Estimates for ideal, clean interfaces

{"compound": "P6/mmm BaAg5(10-10) on P63/mmc Tl(0001)", "method": "ML-predicted r2SCAN+rVV10", "work of separation [J/m²]": 1.19}
{"compound": "V₃B₂(110) [P4/mbm]/beryllium sulfide (110) [F4̄3m] stack", "method": "ML-predicted r2SCAN+rVV10", "remark": "this method failed a lab check: work of separation", "work of separation [J/m²]": 2.45}
{"compound": "tungsten(110) [Im3̄m]/palladium monosilicide (111) [Pnma] stack", "method": "ML-predicted r2SCAN+rVV10", "work of separation [J/m²]": 4.66}
{"compound": "nickel(100) [Fm3̄m]/Ti₆O(101̄0) [P3̄1c] stack", "method": "ML-predicted r2SCAN+rVV10", "work of separation [J/m²]": 4.96}
{"compound": "lutetium monosulfide (100) [Fm3̄m]/lanthanum zirconate (110) [Fd3̄m] stack", "method": "ML-predicted r2SCAN+rVV10", "remark": "this method failed a lab check: work of separation", "work of separation [J/m²]": 1.13}
{"compound": "C2/m HgCdO2(010) on Pm-3m KZnF3(110)", "method": "ML-predicted r2SCAN+rVV10", "work of separation [J/m²]": 0.82}
{"compound": "zinc(0001) [P6₃/mmc]/La₁₀Si₈O₃(101̄0) [P6/mmm] stack", "method": "ML-predicted r2SCAN+rVV10", "work of separation [J/m²]": 1.68}
{"compound": "cesium hexachlorostannate (100) [Fm3̄m]/tungsten trioxide (001) [P4/nmm] stack", "method": "ML-predicted r2SCAN+rVV10", "work of separation [J/m²]": 0.16}
{"compound": "thortveitite-type yttrium disilicate (110)/calcium(111) interface", "method": "ML-predicted r2SCAN+rVV10", "remark": "this method failed a lab check: a work of adhesion's change between two substrates", "work of separation [J/m²]": 1.16}
{"compound": "lanthanum oxytelluride (101) [I4/mmm]/Cs₂Se₃(110) [Cmc2₁] stack", "method": "ML-predicted r2SCAN+rVV10", "work of separation [J/m²]": 0.53}
{"compound": "indium(101) [I4/mmm]/molybdenum dioxide (100) [P2₁/c] stack", "method": "ML-predicted r2SCAN+rVV10", "work of separation [J/m²]": 0.79}
{"compound": "Nb₅Se₄(100) [I4/m]/aluminum(100) [Fm3̄m] stack", "method": "ML-predicted r2SCAN+rVV10", "work of separation [J/m²]": 0.63}
{"compound": "P63/mmc Tc(0001) on I4/m Ta4N5(100)", "method": "ML-predicted r2SCAN+rVV10", "work of separation [J/m²]": 3.59}
{"compound": "copper(111) [Fm3̄m]/iron diselenide (001) [Pnnm] stack", "method": "ML-predicted r2SCAN+rVV10", "remark": "this method failed a lab check: work of separation", "work of separation [J/m²]": 1.93}
{"compound": "TaNi₂(001) [I4/mmm]/LaCuO₂(011̄2) [R3̄m] stack", "method": "ML-predicted r2SCAN+rVV10", "remark": "this method failed a lab check: work of separation", "work of separation [J/m²]": 1.94}
{"compound": "P63/mmc PdTe(10-10) on P63/m Nb3Se4(10-10)", "method": "ML-predicted r2SCAN+rVV10", "work of separation [J/m²]": 1}